A fitted model's guesses for possibly hypothetical materials (not calculations).

Sc2Zr8O19 in #115
functional: ML-r2SCAN+rVV10
electron effective mass: 0.94 m₀

BaMg2Hg9 in #141
functional: ML-r2SCAN meta-GGA
plasma energy: 3.73 eV

NbO(PO4) in #92
functional: ML-r2SCAN meta-GGA
incompressibility: 95 GPa

HfO2 covered by crystalline AlMo, with 2 O/nm² at the interface
functional: ML-r2SCAN meta-GGA
remark: a learned potential made the glass
unrelaxed work of separation: 2.73 J m⁻²